Rough figures, taken from calculations and perturbed at random

When Be on Si's site next to P on C's site in 4H-SiC (P63mc) is calculated with approximate HSE06, the +1/0 thermodynamic level (from VBM) is -0.2 eV. We ran approximate HSE06 on the La_Hf-Mg_Hf complex in polar orthorhombic HfO2 (remark: the host may rearrange around La_Hf–Mg_Hf(+1)) and found that its (+1/0) level measured from the valence band maximum is 0.89 eV. We ran approximate HSE06 on the nearest-neighbour pair of N occupying one O site and La substituting for Zr in monoclinic ZrO2 (P21/c) and found that its thermodynamic charge transition level (+3/+1) from the valence band is 1.72 eV.